Surrogate-model predictions for known or invented materials (not simulated directly)

We ran ML-r²SCAN with HSE06 band edges on Ir2P on top of SiGe (001) (remark: this method failed a lab check) and found that its Ec − EF at the interface is 0.69 eV. We ran ML-r²SCAN with HSE06 band edges on Ni on top of O-terminated diamond (111) (remark: this method failed a lab check) and found that its Ec − EF at the interface is 3.95 eV. When YNi on top of Si (111) is calculated with ML-r²SCAN with HSE06 band edges (remark: this method failed a lab check), the Ec − EF at the interface is 0.35 eV. When ZrNi2Ga on H-terminated diamond(111) is calculated with ML-r²SCAN with HSE06 band edges (remark: this method failed a lab check), the Ec − EF at the interface is 4.58 eV. When Ti3Sb on top of Si (001), with Li segregation is calculated with ML-r²SCAN with HSE06 band edges (remark: this method failed a lab check), the Ec − EF at the interface is 0.26 eV. We ran ML-r²SCAN with HSE06 band edges on LaZn on top of GaN (000-1) (remark: this method failed a lab check) and found that its Ec − EF at the interface is 1.01 eV. When Ni5Ga3 on Ga2AsSb(001) is calculated with ML-r²SCAN with HSE06 band edges (remark: this method failed a lab check), the Ec − EF at the interface is 0.17 eV. When Sc3In on top of Ge (110) is calculated with ML-r²SCAN with HSE06 band edges (remark: this method failed a lab check), the Ec − EF at the interface is 0.47 eV.